Values estimated by a neural network for materials that may not exist:

[ML-r2SCAN] NiPtCuGa (F-43m): absorptive part ε2 of the interband dielectric function averaged from 800 to 2500 nm = 19
[ML-r2SCAN] SrNi2As2 (P21/m): r.m.s. Fermi speed = 3.9 ×10⁵ m/s
[ML-HSE06] Rb2RhAgH6 (P-3m1): predicted SOC-corrected band gap = 3.5 eV
[ML-r²SCAN+rVV10 with HSE06 band edges] TiW(110) [Fd-3m] [bcc (110)]/LaBO3(100) [Pnma] stack (remark: this method failed a lab check): Schottky barrier height for holes = 4.7 eV